Surrogate-model predictions

estimated HSE gives the K–Cd complex (K_{Al}–Cd_{Al}) in theta-Al2O3 a pairing energy ((Cd_{Al}–K_{Al})′ formed from Cd_{Al}′ + K_{Al}^×, isolated defects minus complex) of 0.47 eV.
ML-HSE predicts that Mn on Si's site next to N on C's site in 4H-SiC in P63mc (remark: shallow levels aren't counted) has a (0/+) donor level above the valence band of 0.79 eV.
ML-HSE predicts that the vacancy–P complex (V_{Ga}–P_{O}) in monoclinic Ga2O3 has a pairing energy (Fermi level in the middle of the gap, isolated defects minus complex) of 6.56 eV.
surrogate HSE predicts that the Nb–Nb complex (Nb_{Hf}–Nb_{Hf}) in m-HfO2 has a pairing energy ((Nb_{Hf}–Nb_{Hf})^× formed from Nb_{Hf}^× + Nb_{Hf}^×, isolated defects minus complex) of 0.13 eV.
ML-estimated HSE predicts that the Mo–Mg complex (Mo_{Zr}–Mg_{Zr}) in m-ZrO2 has a pairing energy ((Mg_{Zr}–Mo_{Zr})′′ formed from Mg_{Zr}′′ + Mo_{Zr}^×, isolated defects minus complex) of 0.13 eV.
estimated HSE predicts that the Sn–O complex (Sn_{Ge}–O_{Ge}) in Ge-I (remark: shallow levels aren't counted) has a (−/0) acceptor level above the valence band of 0.69 eV.
ML-HSE predicts that the Sn–Ag complex (Sn_{Zn}–Ag_{Zn}) in cubic ZnS has a pairing energy ((Ag_{Zn}–Sn_{Zn})^• formed from Ag_{Zn}′ + Sn_{Zn}^••, isolated defects minus complex) of 0.93 eV.
ML-predicted HSE predicts that the Sc–N complex (Sc_{B}–N_{As}) in c-BAs (remark: shallow levels aren't counted) has a (−/0) acceptor level above the valence band of 1.57 eV.